Estimated by a model fitted to DFT

Mo(110) on a ZnF₂(110) substrate | surrogate r2SCAN+rVV10 (remark: this method failed a lab check: work of separation) | work of separation W_sep 1.2 J/m2
CuTe(001) on a tetragonal YSi₂(101) substrate | surrogate r2SCAN+rVV10 | work of separation W_sep 0.89 J/m2
Nb(110) on a Mo₃B₂(201) substrate | surrogate r2SCAN+rVV10 | work of separation W_sep 4.89 J/m2
MnPt(110) on a Ta₂AlC(0001) substrate | surrogate r2SCAN+rVV10 | work of separation W_sep 4.71 J/m2